At the ML-r²SCAN level, LaMg$_{5}$Ag$_{2}$ (Immm) shows a phonon-limited resistivity at 300 K of 15.8 μΩ cm. According to ML-GGA-PBEsol, Ca$_{3}$LaTa$_{2}$Ni$_{10}$Pt$_{3}$ (P2/m) has a phonon-limited resistivity at 300 K of 31.6 μΩ cm. According to ML-r²SCAN, MgSc$_{3}$B$_{2}$ (P6/mmm) has a phonon-limited resistivity at 300 K of 45.0 μΩ cm. According to ML-GGA-PBEsol, YRhBi (F$\bar{4}$3m) has a phonon-limited resistivity at 300 K of 32.9 μΩ cm.